Output of a DFT surrogate for real and hypothetical materials (not calculations)

Formula, Symmetry, System, Functional, Remark, Result
Zr2TcRu(111) surface, "Fm-3m, No. 225", -, ML-DFT-r2SCAN, -, electron work function 3.6 eV
HfFeRhAl, "F-43m, No. 216", -, ML-HSEsol, -, clamped-ion dielectric permittivity ε(∞) 25
Al4In5Ga2P11, "P-1, No. 2", -, ML-r²SCAN+rVV10, -, conduction-band effective mass 0.4 m_e
BeGe2P2(110) surface, "P222, No. 16", from the bulk band edges, ML-DFT-HSE06, -, ionization potential 5.2 eV
BaSnOTe, "Pnma, No. 62", point defect Na_{i}, "an ML model of the study of a defect (r²SCAN+rVV10, against HSE06's band edges)", further charges may be stable, "E_form (mid-gap Fermi level, growth conditions favoring the defect) 1.7 eV"
Cu3BTe4, "Pmn2_1, No. 31", -, ML-r²SCAN+rVV10, -, modulus of rigidity 20 GPa
"amorphous Ni-Si-Mo (31 at.% Si and 25 at.% Mo, balance Ni)", -, -, ML-DFT-r2SCAN, a learned potential made the glass; the modulus is about 15% above a fully relaxed glass's, Young modulus 170 GPa
WRe4RuMg3, Cmc21, -, ML-DFT-r2SCAN, -, estimated E_gap 0.0 eV
rhombohedral KPrTe2(0001)/orthorhombic FeP2(010) heterojunction, -, -, ML-r²SCAN+rVV10 with HSE06 band edges, 4f levels left out, valence-band edge of the film above that of the substrate 1.5 eV
Rb2KMo3F12, "R-3m, No. 166", -, ML-r²SCAN+U, -, valence-band hole effective mass 5 m_e
ZnTiO3, "R-3, No. 148", point defect H_{i}, ML-DD-RSH-CAM, further charges may be stable, E(+/0) - E_VBM 4.4 eV
HfSn/4H-SiC(000-1) Schottky contact, -, -, ML-DFT-r2SCAN, -, interfacial energy per unit area (γ_int) 1.3 J m-2
bilayer Ta2PtS7, -, -, ML-r²SCAN+rVV10, this method failed a lab check, interfacial work of separation 0.32 J m-2
CuCoS4, "P2/m, No. 10", -, ML-DFT-r2SCAN, -, modulus of rigidity 53 GPa
Co3NiPt2, "P4/mmm, No. 123", -, ML-PBEsol + SOC, -, intrinsic resistivity at 300 K 4.2 μΩ cm
Rb3Sc2F9, "Cmmm, No. 65", -, ML-r²SCAN+U+rVV10, -, conduction-band effective mass 9 m_e